* TiSe(10-10) [P63/mmc]/TmTl(110) [Pm-3m] stack, fit 2: ML-r2SCAN+rVV10 contact potential difference Φ(film) − Φ(substrate) 0.11 eV
* TiAl3(101) [I4/mmm]/Th(100) [Fm-3m] stack: ML-r2SCAN+rVV10 contact potential difference Φ(film) − Φ(substrate) 0.88 eV
* LaMg2(111) [Fd-3m]/FeAl6(001) [Cmcm] stack: ML-r2SCAN+rVV10 contact potential difference Φ(film) − Φ(substrate) -1.22 eV
* Ti5Si4(001) [P41212]/La(110) [Fm-3m] stack: ML-r2SCAN+rVV10 contact potential difference Φ(film) − Φ(substrate) 1.15 eV
* Im-3m Fe(111) on P63/mmc Hf(0001): ML-r2SCAN+rVV10 contact potential difference Φ(film) − Φ(substrate) -0.64 eV
* Ti(10-10) [P63/mmc]/Ru(10-10) [P63/mmc] stack, fit 2: ML-r2SCAN+rVV10 contact potential difference Φ(film) − Φ(substrate) -0.86 eV
* Cmcm HfSi2(010) on P6/mmm YCo5(11-21): ML-r2SCAN+rVV10 contact potential difference Φ(film) − Φ(substrate) 0.90 eV
* Co2FeGa(100) [Fm-3m]/Mo2N(101) [I41/amd] stack: ML-r2SCAN+rVV10 contact potential difference Φ(film) − Φ(substrate) 0.41 eV